Properties predicted by machine learning for materials that may not exist (not simulated directly).

formula; space group; case; method; remark; result
Sr-ended SrSnO3 (010) covered by Os (0001); -; -; ML-r2SCAN+rVV10 with HSE06 band edges; -; electron barrier 0.52 eV
YVO4; I41/amd; migration of the Y vacancy, ion charge: 3, path: the easiest; ML-HSE06 on a learned potential's paths; -; migration barrier 2.37 eV
Ni3Ga on amorphous SiO2; -; -; ML-DFT-r2SCAN; a learned potential made the glass; unrelaxed work of separation 0.44 J/m²
Mn2Cu3NiS12; Amm2; -; ML-r2SCAN+rVV10; -; plasma frequency 1.56 eV
KGaSi4Se10; I-4; -; ML-r2SCAN+rVV10; -; shear modulus 6.2 GPa
amorphous tin-niobium-germanium-sulfur (26 at.% Sn, 12 at.% Nb, 20 at.% Ge and 42 at.% S); -; -; ML-r2SCAN+rVV10; a learned potential made the glass; density 4.56 g/cm³
interface between crystalline TaGaN2 and HfO2, interfacial oxygen 4.5 nm⁻²; -; -; ML-DFT-r2SCAN; "a learned potential made the glass; this method failed a lab check"; effective work function 4.50 eV
LaC2 on CdTe(110); -; -; ML-r2SCAN with HSE06 band edges; this method failed a lab check; electron barrier -0.17 eV